Machine-learning estimates, not calculations

{"formula": "α-Al2O3", "case": "As_Al-Ga_Al complex", "xc": "estimated HSE06", "neutral complex dissociation energy [eV]": -0.01}
{"formula": "m-HfO2", "case": "yttrium on the hafnium site beside a B_Hf substitution", "xc": "ML-estimated HSE06", "remark": "shallow levels aren't counted", "(+1/0) level measured from the valence band maximum [eV]": 0.51}
{"formula": "2H-AlN", "case": "Sn occupying one Al site paired with As occupying one N site at nearest-neighbour distance", "xc": "ML-predicted HSE06", "binding energy (positive if they attract) (between neutral defects) [eV]": 0.58}
{"formula": "GaAs", "sg": "F-43m", "case": "Te substituting As and migrating via a As vacancy with charge +4, zinc-blende", "xc": "ML-estimated r2SCAN", "diffusion barrier [eV]": 2.25}
{"formula": "3C-SiC", "case": "nearest-neighbour configuration of the Mg_Si substitutional defect and the Sb_C substitutional defect", "xc": "ML-predicted HSE06", "neutral complex dissociation energy [eV]": 2.83}
{"formula": "hexagonal BN", "case": "Al on the B sublattice and a single Cl atom replacing N side by side", "xc": "ML-predicted HSE06", "remark": "shallow levels aren't counted", "thermodynamic 0/-1 level above the valence band [eV]": 4.58}
{"formula": "c-In2O3", "case": "C on O's site next to Ni on In's site", "xc": "ML-predicted HSE06", "remark": "shallow levels aren't counted", "thermodynamic charge transition level (+3/+1) from the valence band [eV]": 2.57}
{"formula": "SiO2", "sg": "P3221", "case": "S_int in the +2 charge state, α-quartz", "xc": "estimated r2SCAN", "migration barrier [eV]": 0.94}